# Neural-network predictions for materials that may not exist (not simulated directly)

Na$_{7}$O$_{2}$BrCl$_{2}$ (space group I4/mmm, No. 139) / ML-r2SCAN / high-frequency dielectric constant 2.63
Na6CdH8AuI (space group P-1) / ML-r2SCAN / high-frequency dielectric constant 3.53
Sr$_{2}$Ag$_{2}$ThS$_{5}$ (space group C2/m, No. 12) / ML-HSE06 / high-frequency dielectric constant 5.59
Ba$_{2}$AlInSe$_{5}$ (space group Cmc2$_{1}$, No. 36) / ML-r2SCAN and r2SCAN+rVV10 / high-frequency dielectric constant 6.09
Be3Zn2HgTe2Se4 (space group C2/c) / ML-HSEsol / high-frequency dielectric constant 6.90
Mg$_{2}$BeF$_{6}$ (space group P4$_{2}$/mnm, No. 136) / ML-r2SCAN / high-frequency dielectric constant ε$_{∞}$ (r2SCAN) 1.95
In5AgAs18P2 (space group Imm2) / ML-r2SCAN / high-frequency dielectric constant 13.7
BaSrZr2O6 (space group I-42m) / ML-HSE06 / high-frequency dielectric constant 4.11
Na$_{5}$Mg$_{6}$Ni$_{4}$Al$_{5}$S$_{20}$ (space group Cm, No. 8) / ML-r2SCAN / high-frequency dielectric constant ε$_{∞}$ (r2SCAN) 4.76
Ba$_{3}$Al$_{2}$P$_{4}$ (space group Cmc2$_{1}$, No. 36) / ML-r2SCAN / high-frequency dielectric constant ε$_{∞}$ (r2SCAN) 7.69
Fe$_{3}$O$_{2}$F$_{5}$ (space group P2$_{1}$/c, No. 14) / ML-HSE06 / high-frequency dielectric constant 3.37
CsHoS$_{2}$ (space group R$\bar{3}$m, No. 166) / ML-HSE06 / high-frequency dielectric constant 4.51
BaNa3Mg3In5F26 (space group I4/mmm) / ML-r2SCAN / high-frequency dielectric constant 2.13
NaHo9Si6Ge3O32 (space group P-1) / ML-r2SCAN / high-frequency dielectric constant 3.31
SnGe$_{3}$Te$_{2}$O$_{12}$ (space group P31m, No. 157) / ML-r2SCAN and HSE06 / high-frequency dielectric constant 3.70
Ga$_{7}$AlNb$_{8}$O$_{32}$ (space group Cm, No. 8) / ML-r2SCAN / high-frequency dielectric constant 4.26
Na2SmAgSO2 (space group P21/c) / ML-r2SCAN / high-frequency dielectric constant ε$_{∞}$ (r2SCAN) 4.45
Li(NH$_{3}$)I (space group Cmc2$_{1}$, No. 36) / ML-r2SCAN / high-frequency dielectric constant ε$_{∞}$ (r2SCAN) 2.82
Ba9Te3Se8S4 (space group Fmm2) / ML-r2SCAN / high-frequency dielectric constant ε$_{∞}$ (r2SCAN) 6.07
CuAuF$_{6}$ (space group R$\bar{3}$, No. 148) / ML-HSE06 / high-frequency dielectric constant 9.1
UPb$_{3}$O$_{6}$ (space group P1, No. 1) / ML-HSE06 / high-frequency dielectric constant 5.06
SrMn2F6 (space group Pbcn) / ML-HSE06 / high-frequency dielectric constant 2.17
BaSr$_{2}$Nd$_{3}$Ga$_{4}$Fe$_{2}$O$_{15}$ (space group Pmma, No. 51) / ML-r2SCAN+U and HSE06 / high-frequency dielectric constant 4.32
H$_{4}$SO (space group Fm$\bar{3}$m, No. 225) / ML-r2SCAN / high-frequency dielectric constant 2.57